Surrogate-model predictions

[estimated r²SCAN+rVV10] film of Fm-3m Ca (110) on Fd-3m YPt2 (100): work of separation = 2.42 J/m²
[estimated r²SCAN+rVV10] I4/mmm Ba2PbO4(110) on P3121 GeO2(10-10): work of separation = 2.2 J/m²
[estimated r²SCAN+rVV10] film of I4/mcm Mo5Si3 (101) on Pm-3m YAg (100): work of separation = 3.53 J/m²
[estimated r²SCAN+rVV10] film of Fm-3m ZrB12 (100) on Fm-3m BaSe (100) (remark: this method failed a lab check: work of separation): work of separation = 0.95 J/m²
[estimated r²SCAN+rVV10] film of P21/m Ir4Si5 (001) on Pnnm Pd2B (110): work of separation = 2.92 J/m²
[estimated r²SCAN+rVV10] C2/m Ni3Sn4(001) on Ama2 Sr2SnS4(010) (remark: this method failed a lab check: work of separation): work of separation = 0.6 J/m²
[estimated r²SCAN+rVV10] Ni(111) on BaO(110) (rock salt structure) (remark: this method failed a lab check: a work of adhesion's change between two substrates): work of separation = 1.28 J/m²
[estimated r²SCAN+rVV10] I4/m Ti5Te4(110) on I4/mmm Y2BiO2(101): work of separation = 1.36 J/m²